Compound & Functional & Rigid work of separation [J/m2] \\
\hline
ML phosphorene supported on IrO₂(110) & ML-r²SCAN+rVV10 & 2.65 \\